Surrogate-model predictions

[ML-estimated r²SCAN+rVV10] PtCoO2(0001) on top of monoclinic molybdenum ditelluride (001): ideal work of separation = 2.6 J/m^2
[ML-estimated r²SCAN+rVV10] Nb2AlC(10-10) on top of lead bromide (100) (remark: this method failed a lab check: work of separation): ideal work of separation = 0.85 J/m^2
[ML-estimated r²SCAN+rVV10] copper(II) sulfide (0001) on top of ScRh3(110): ideal work of separation = 2.62 J/m^2
[ML-estimated r²SCAN+rVV10] Sb2Te(0001) on top of tin dioxide (110) (remark: this method failed a lab check: work of separation): ideal work of separation = 0.6 J/m^2
[ML-estimated r²SCAN+rVV10] hexagonal yttrium disilicide (10-10) on top of Ta5B6(111): ideal work of separation = 2.92 J/m^2
[ML-estimated r²SCAN+rVV10] LaMg(100) on top of rhombohedral molybdenum disulfide (0001) (remark: this method failed a lab check: work of separation): ideal work of separation = 1.42 J/m^2
[ML-estimated r²SCAN+rVV10] NiMnSb(110) on top of barium zirconate (110) (remark: this method failed a lab check: work of separation): ideal work of separation = 1.9 J/m^2
[ML-estimated r²SCAN+rVV10] FeCo(110) on top of CuAl(10-1): ideal work of separation = 3.35 J/m^2
[ML-estimated r²SCAN+rVV10] diniobium carbide (011) on top of hexagonal copper aluminum oxide (10-10) (remark: this method failed a lab check: work of separation): ideal work of separation = 2.07 J/m^2
[ML-estimated r²SCAN+rVV10] LaRh(001) on top of platinum(100): ideal work of separation = 4.05 J/m^2
[ML-estimated r²SCAN+rVV10] zirconium diboride (10-11) on top of lead selenide (100) (remark: this method failed a lab check: work of separation): ideal work of separation = 1.58 J/m^2
[ML-estimated r²SCAN+rVV10] palladium(100) on top of ditungsten carbide (010): ideal work of separation = 4.67 J/m^2